Approximate values from a learned model for known or invented materials.

At the ML-r²SCAN+U+rVV10 level, manganese cesium bromide (Mn<sub>3</sub>Cs<sub>2</sub>Br<sub>8</sub>) in C2/m (remark: without LO-TO splitting) shows a highest zone-center phonon of 197 cm-1.